## SnGe3Se6 (P21)
ML-DFT (r2SCAN) results
modulus of rigidity (G): 9.4 GPa

## Rb2HgSe2 (P1)
ML-r2SCAN+rVV10 results
modulus of rigidity (G): 5.6 GPa

## Ca14Nb12Si5 (P21/m)
ML-DFT (r2SCAN) results
modulus of rigidity (G): 24.3 GPa

## monoclinic Na2ZnSiO4 (Pc, #7)
ML-DFT (r2SCAN) results
modulus of rigidity (G): 33.3 GPa

## hexagonal NiAlB4 (P6/mmm, #191)
ML-DFT (r2SCAN) results
modulus of rigidity (G): 116 GPa

## trigonal SrHfWO6 (P-31c, #163)
ML-DFT (r2SCAN) results
modulus of rigidity (G): 46.3 GPa

## cubic IrW2 (Fm-3m, #225)
ML-r2SCAN+rVV10 results
modulus of rigidity (G): 158 GPa

## rhombohedral ScTa2C3 (R3m, #160)
ML-DFT (r2SCAN) results
modulus of rigidity (G): 206 GPa

## Nb5In2Ge2Mo5Pt3Rh3 (Pmmm)
ML-DFT (r2SCAN) results
modulus of rigidity (G): 95 GPa

## hexagonal LiLa2Zn4CuS8 (P6_3/mmc, #194)
ML-r2SCAN+rVV10 results
modulus of rigidity (G): 28.0 GPa

## orthorhombic Y6Ni6P17 (P2_12_12_1, #19)
ML-DFT (r2SCAN) results
modulus of rigidity (G): 69 GPa

## monoclinic BaZnIn (C2/m, #12)
ML-DFT (r2SCAN) results
modulus of rigidity (G): 16.0 GPa